Output of a DFT surrogate for materials that may not exist:

P63/mmc Tl(0001) on I41/amd ZrSiO4(110) by ML-r²SCAN+rVV10 with HSE06 band edges (remark: this method failed a lab check) => hole barrier 5.31 eV
L12 CuAu<sub>3</sub>(110) on cubic BP(111)B by ML-r²SCAN+rVV10 with HSE06 band edges (remark: this method failed a lab check) => hole barrier 0.62 eV